crystal	symmetry	system	method	remark	transition level above valence band (+1/0) [eV]
Hf2Mg7BeV3N13	I-4	Pr_{Mg}	ML-r2SCAN with HSE06 band edges	further charges may be stable; 4f levels left out	2.7
FeP2	P21/c	Fe vacancy	ML-r2SCAN with HSE06 band edges	further charges may be stable	0.7
ZnSiP2	I-42d	As_{Si}	ML-DFT-HSE06	further charges may be stable	1.6
HfGe2O6	C2/c	Sc_{Hf}	ML-r2SCAN with HSE06 band edges	further charges may be stable	1.0
Sc4Zr3O12	P-1	Cl_{O}	ML-r2SCAN+rVV10 with HSE06 band edges	further charges may be stable	4.8
ordered inverse spinel Mg2TiO4	-	H_{i}	ML-DFT-HSE06	further charges may be stable	4.1
TaOF3	P-3	interstitial O	ML-r2SCAN+rVV10 with HSE06 band edges	further charges may be stable	1.9
ordered In0.5Ga1.5O3	P-1	Br_{O}	ML-r2SCAN with HSE06 band edges	further charges may be stable	3.7
Ca3WO6	R-3	H_{i}	ML-r2SCAN with HSE06 band edges	further charges may be stable	3.7
TiSiO4	F-43m	H_{i}	ML-DFT-HSE06	further charges may be stable	4.0
CaMgGe2O6	C2/c	Sb on Ge's site	ML-DFT-HSE06	further charges may be stable	3.6
MgTiO3	R-3	N on O's site	ML-DFT-HSE06	further charges may be stable	2.0
CaZn3O4	Cm	interstitial H	ML-r2SCAN with HSE06 band edges	further charges may be stable	3.0
MgHgSbPbSe3S3	P-1	N_{Se}	ML-DFT-HSE06	further charges may be stable	0.3
CaCu2O4	I41/a	interstitial H	ML-DFT-HSE06	further charges may be stable	1.7
Sr3Si2As4	C2/c	O_{As}	ML-r2SCAN+rVV10 with HSE06 band edges	further charges may be stable	1.4
DyPdBi	F-43m	Te_{Bi}	ML-DFT-HSE06	further charges may be stable; 4f levels left out	0.2
MgSnO3	R3c	Sn_{Mg}	ML-DFT-HSE06	further charges may be stable	3.9
Cu3In2GaSe6	C2	Cr_{Cu}	ML-DFT-HSE06	further charges may be stable	0.7
ordered Zr0.75Ti0.25O2	I-42m	H_{i}	ML-DFT-HSE06	further charges may be stable	4.1
Li2UMo2O10	P-1	U_{i}	ML-r2SCAN with HSE06 band edges	further charges may be stable	3.7
MgZrF6	Cmme	Va_{F}	ML-r2SCAN with HSE06 band edges	further charges may be stable	7.4
Na2Te	Fm-3m	Na_{i}	ML-r2SCAN+rVV10 with HSE06 band edges	further charges may be stable	2.8
Ag2In2Te3S	C2	Cr on In's site	ML-DFT-HSE06	further charges may be stable	0.0
AgCuZnSnTe4	I-4	interstitial H	ML-r2SCAN+rVV10 with HSE06 band edges	further charges may be stable	0.4
HfMo2O8	C2/c	Nb on Hf's site	ML-r2SCAN with HSE06 band edges	further charges may be stable	3.4
BaZrN2	P4/nmm	Er on Ba's site	ML-DFT-HSE06	further charges may be stable; 4f levels left out	2.1
In2SnO5	Cmcm	As_{Sn}	ML-DFT-HSE06	further charges may be stable	2.9
CaMg3Ti3GeO12	Cm	N_{O}	ML-r2SCAN with HSE06 band edges	further charges may be stable	1.3
Nd2ZrVO6	P21/c	Nd vacancy	ML-r2SCAN with HSE06 band edges	further charges may be stable; 4f levels left out	0.4
Ca2OTe	P4/nmm	O_{Te}	ML-DD-RSH-CAM	further charges may be stable	0.5
ScTaO4	Pnc2	Ta_{i}	ML-r2SCAN with HSE06 band edges	further charges may be stable	4.4